Machine-learning estimates, not calculations

monoclinic HfO2, Li atom occupying a Hf site next to a F interstitial
functional: ML-HSE06
binding energy (positive if they attract) (Li_Hf(-1) + F_i(0) → Li_Hf–F_i(-1)): 1.65 eV

HfZrO4 (Pc), substitutional Ga on the Hf site immediately neighbouring La at a site normally held by Zr, an ordered alloy
functional: ML-estimated HSE06
binding energy (Fermi level at the conduction band's bottom): -0.14 eV

β-Ga2O3, N_O-Sn_Ga complex
functional: ML-estimated HSE06
defect-pair binding energy for N_O(-1) + Sn_Ga(+1) → N_O–Sn_Ga(0): 0.77 eV

α-quartz SiO2, C occupying one O site immediately neighbouring Si substituting for O
functional: estimated HSE06
binding energy associated with C_O(-1) + Si_O(-1) → C_O–Si_O(-2): 2.28 eV

hexagonal GaN, substitutional Na on the Ga site and an extra F atom between lattice sites side by side
functional: ML-estimated HSE06
energy gain upon Na_Ga(-2) + F_i(-1) → Na_Ga–F_i(-3): -0.28 eV

rutile GeO2, antimony atom occupying a germanium site next to tellurium at an oxygen site
functional: ML-estimated HSE06
fixed-charge binding energy for Sb_Ge(+1) + Te_O(+1) → Sb_Ge–Te_O(+2): -0.4 eV

theta-Al2O3, Ga_Al-N_O complex
functional: ML-estimated HSE06
binding energy of the complex formed via Ga_Al(0) + N_O(0) → Ga_Al–N_O(0): 0.05 eV

bixbyite In2O3 (Ia-3), Ga on In's site next to Ta on In's site
functional: ML-predicted HSE06
binding energy (positive if they attract) (Ga_In(0) + Ta_In(+2) → Ga_In–Ta_In(+2)): 0.12 eV

zinc-blende GaP, nearest-neighbour configuration of one Fe atom in an interstitial position and one H atom in an interstitial position
functional: ML-estimated HSE06
pair binding energy at total charge +2: -0.26 eV

InGaZnO4 (P2/m), Ca_In-Zr_In pair, an ordered alloy
functional: ML-estimated HSE06
binding energy (positive if they attract) (Ca_In(-1) + Zr_In(+1) → Ca_In–Zr_In(0)): 0.48 eV

ceria (CeO2) (Fm-3m), V_Ce-H_i pair
functional: surrogate HSE06
binding energy (positive if they attract) (Fermi level at mid-gap): 1.89 eV

diamond cubic Si (Fd-3m), Sb replacing a Si atom next to a Fe_i interstitial
functional: surrogate HSE06
binding energy of the complex formed via Sb_Si(+1) + Fe_i(0) → Sb_Si–Fe_i(+1): 0 eV

zircon (ZrSiO4), substitutional Ca on the Si site adjacent to an interstitial Mn atom
functional: surrogate HSE06
binding energy of the pair in charge state 0: 2.32 eV

wurtzite ZnO, substitutional Ti on the Zn site and Li on the Zn sublattice on neighbouring sites
functional: surrogate HSE06
binding energy when E_F lies at the conduction band's bottom: 0.86 eV

cubic diamond (C), complex of B at a site normally held by C and substitutional Pt on the C site at nearest-neighbour separation
functional: ML-HSE06
complex binding energy for total charge -1: 0.3 eV

m-ZrO2, Cd on Zr's site next to Lu on Zr's site
functional: surrogate HSE06
binding energy (positive if they attract) (Cd_Zr(-2) + Lu_Zr(-1) → Cd_Zr–Lu_Zr(-3)): -0.27 eV

tetragonal SrTiO3, Hf on Ti's site next to Y on Ti's site
functional: ML-predicted HSE06
binding energy for all-neutral constituents: -0.19 eV

β-Si3N4, one Na atom in an interstitial position and Te at a site normally held by N on neighbouring sites
functional: ML-estimated HSE06
defect-pair binding energy for Te_N(-1) + Na_i(-1) → Te_N–Na_i(-2): 0.58 eV

2H-MoS2 (P63/mmc), first-neighbour pair formed by the Fe-on-Mo substitution and a vacant S site
functional: estimated HSE06
binding energy (positive if they attract) (Fermi level at the conduction band's bottom): 0.12 eV

h-BN (P63/mmc), Si replacing a B atom paired with a Ti atom occupying a B site
functional: ML-estimated HSE06
E_B (neutral): 1 eV

4H-SiC, Au on C's site next to P on C's site
functional: ML-HSE06
binding energy (positive if they attract) (Au_C(-1) + P_C(+1) → Au_C–P_C(0)): 0.58 eV

zinc-blende AlAs, Ga on Al's site next to interstitial Al
functional: ML-estimated HSE06
fixed-charge binding energy for Ga_Al(0) + Al_i(+1) → Ga_Al–Al_i(+1): 0.2 eV

wurtzite AlN (P63mc), Si_N-V_Al complex
functional: estimated HSE06
association energy for Si_N(+3) + v_Al(+1) → Si_N–v_Al(+4): 7.89 eV

germanium, Zn-on-Ge substitution next to Bi at a site normally held by Ge
functional: ML-estimated HSE06
charge-conserving binding energy for Bi_Ge(+1) + Zn_Ge(-2) → Bi_Ge–Zn_Ge(-1): 0.8 eV

CuAu-I ordered InGaAs2, first-neighbour pair formed by Cd substituting for Ga and Te substituting for As, an ordered alloy
functional: ML-estimated HSE06
binding energy (positive if they attract) (Fermi level at the valence band's top): 0.4 eV